Estimated by a model fitted to DFT

surrogate r2SCAN+rVV10 run on rhombohedral BaTiO3(11-20)/AlF3(10-14) stack finished: work of separation = 1.49 J/m²
surrogate r2SCAN+rVV10 run on NaN3(01-12)/CaSb2O6(10-12) stack finished: work of separation = 0.74 J/m²
surrogate r2SCAN+rVV10 run on Fm-3m Au(111) on Im-3m Li(111) finished: work of separation = 2.39 J/m²
surrogate r2SCAN+rVV10 run on Sb2Te(0001)/RbTmO2(10-14) stack (remark: this method failed a lab check: work of separation) finished: work of separation = 0.34 J/m²
surrogate r2SCAN+rVV10 run on TmIn3(110)/Ti3SiC2(10-12) stack finished: work of separation = 2.4 J/m²
surrogate r2SCAN+rVV10 run on YSi(010)/YCu5(11-21) stack finished: work of separation = 2.14 J/m²
surrogate r2SCAN+rVV10 run on Zn(0001) on CoSi2(110) (fluorite structure) (remark: this method has passed no lab check, and failed one on pairs that react) finished: work of separation = 2.07 J/m²
surrogate r2SCAN+rVV10 run on Ga(001)/ScRh3(110) stack finished: work of separation = 4.12 J/m²
surrogate r2SCAN+rVV10 run on ErMg(100)/hexagonal MoS2(0001) stack (remark: this method failed a lab check: work of separation) finished: work of separation = 1.99 J/m²
surrogate r2SCAN+rVV10 run on R-3m HgIn(01-12) on Fd-3m YRh2(100) finished: work of separation = 2.68 J/m²
surrogate r2SCAN+rVV10 run on Ni(100)/PtSe2(0001) stack finished: work of separation = 2.06 J/m²
surrogate r2SCAN+rVV10 run on ZrSi2(010)/CuAl2(211) stack finished: work of separation = 3.13 J/m²